Estimated by a model fitted to DFT

According to ML-r2SCAN+rVV10, Cmcm YSi(001) on F-43m ZnSe(111)A (remark: this method failed a lab check: work of separation) has a work of separation of 1.3 J/m².
At the ML-r2SCAN+rVV10 level, a CuPd(110)/TaSi₂(11−21) stack (remark: this method has passed no lab check, and failed one on pairs that react) shows a work of separation of 3.7 J/m².